## a-Ge0.03Si0.18S0.79
ML-r2SCAN+D3 results
remark: a learned potential made the glass
formation energy: -0.3 eV/atom

## CaAl4GeN6 (space group P21), (101) surface
ML-r2SCAN results
surface energy: 1.8 J/m²